Crystal & Symmetry & Functional & Energy spacing of the two uppermost valence bands [eV] \\
\hline
rhombohedral Sr$_{3}$WS$_{3}$O$_{15}$ & #167 & ML-r2SCAN & 0.000 \\
cubic Ho$_{2}$Hf$_{2}$Te$_{7}$ & #227 & ML-r2SCAN & 0.000 \\
monoclinic Ca$_{2}$HfS$_{4}$ & #11 & ML-r2SCAN+rVV10 & 0.280 \\
monoclinic Y$_{2}$CoRhO$_{6}$ & #14 & ML-r2SCAN+U & 0.004 \\
CaLa4W3O13 & P63 & ML-r2SCAN & 0.004 \\
Nb3SHBr3Cl3 & P3m1 & ML-r2SCAN+rVV10 & 0.011 \\
Na4PoSe & P4/mmm & ML-r2SCAN+rVV10 & 0.001 \\
monoclinic SrAlF$_{5}$ & #15 & ML-r2SCAN & 0.029 \\
orthorhombic TiTeO$_{4}$ & #33 & ML-r2SCAN & 0.012 \\
orthorhombic LiScGeS$_{3}$ & #63 & ML-r2SCAN & 0.391 \\
cubic CuAl$_{5}$Se$_{8}$ & #216 & ML-r2SCAN+rVV10 & 0.004 \\
Na3Sr5Ag2Br5O5 & R-3m & ML-r2SCAN+rVV10 & 0.001 \\